# Neural-network predictions for known or invented materials

We ran ML-HSE06 on Sr₃Y₈Ni₄HgO₂₄ in P2, monoclinic and found that its estimated band gap is 2.21 eV. We ran ML-HSE06 on RbLiBaGeO₄ in I-4, tetragonal and found that its estimated band gap is 5.66 eV. We ran ML-HSE06 on Cu6O5Cl19 in P4 and found that its estimated band gap is 0.32 eV. When CaHfCl6 in C2/m is calculated with ML-HSE06, the estimated band gap is 5.19 eV. When intermetallic K₂GaSnPt₄ in P2₁, monoclinic is calculated with ML-HSE06, the estimated band gap is 0.00 eV. We ran ML-HSE06 on TlGdW₂O₈ (thallium gadolinium tungsten oxide) in I-4, tetragonal and found that its estimated band gap is 3.86 eV. We ran ML-G0W0 with spin-orbit coupling on BaTeF6 in P21 and found that its estimated band gap is 8.30 eV. When Pd₆AsSe₂ in P-62m, hexagonal is calculated with ML-HSE06, the estimated band gap is 0.00 eV. When ScFe₂₈Ga₃O₄₈ (scandium iron gallium oxide) in P-1, triclinic is calculated with ML-G0W0 with spin-orbit coupling, the estimated band gap is 2.53 eV. When Sn₁₅Te₁₆MoAsSe in P4₁, tetragonal is calculated with ML-HSE06, the estimated band gap is 0.13 eV. We ran ML-DD-r2SCANH with spin-orbit coupling on Rb2SrScCuSe4 in P21/m and found that its estimated band gap is 2.92 eV. We ran ML-HSE06 on ReCrSi4 in R32 and found that its estimated band gap is 0.24 eV. We ran ML-HSE06 on Rb2LiBiBr6 in P21/c and found that its estimated band gap is 4.03 eV. When GeTe₂ in P2₁/m, monoclinic is calculated with ML-HSE06, the estimated band gap is 0.00 eV. When SnB₄O₇ in P2/c, monoclinic is calculated with ML-DD-RSH-CAM with spin-orbit coupling, the estimated band gap is 5.66 eV. We ran an ML model of an optimally tuned hybrid on ordered Sc₀.₂₅Al₀.₇₅N in Cmmm, orthorhombic and found that its estimated band gap is 3.72 eV. When Cs2CdTiS4 in Fddd is calculated with ML-HSE06, the estimated band gap is 3.43 eV. We ran ML-HSE06 on Sr3Y5Lu2Fe5B5 in P-4 and found that its estimated band gap is 0.00 eV. When Ba₃ScBiSb₂ (barium scandium bismuth antimonide) in C2/m, monoclinic is calculated with ML-HSE06, the estimated band gap is 1.33 eV. We ran ML-HSE06 on Al₂SnGe₂Pb₃ in P2₁, monoclinic and found that its estimated band gap is 0.09 eV. When Co3TaSe4 in P-43m is calculated with ML-DD-r2SCANH with spin-orbit coupling, the estimated band gap is 1.87 eV. We ran ML-HSE06 on KV₅Se₈ (potassium vanadium selenide) in Cm, monoclinic and found that its estimated band gap is 0.79 eV. When Rh₄As₃ (rhodium arsenide) in I-43d, cubic is calculated with ML-HSE06, the estimated band gap is 0.00 eV. When K₂Al₃H₁₅Ru₂ in R3, rhombohedral is calculated with ML-HSE06, the estimated band gap is 4.21 eV.